Machine-learning estimates, not calculations

1. P6₃/m Nb₃S₄(11-20) grown on P4₂/mnm SnO₂(110): estimated r2SCAN+rVV10 (remark: this method failed a lab check: work of separation) work of separation (WoS) 0.6 J/m^2
2. I4/m Ti₅Te₄(100) grown on Cmcm TlI(010): estimated r2SCAN+rVV10 (remark: this method failed a lab check: work of separation) work of separation (WoS) 0.2 J/m^2
3. P6/mmm NbB2(10-11) on P63/mmc Zn(0001): estimated r2SCAN+rVV10 work of separation (WoS) 1.8 J/m^2
4. P6₃/mmc Al₅C₃N(0001) grown on P-3m1 Er₂O₂Se(0001): estimated r2SCAN+rVV10 work of separation (WoS) 1.1 J/m^2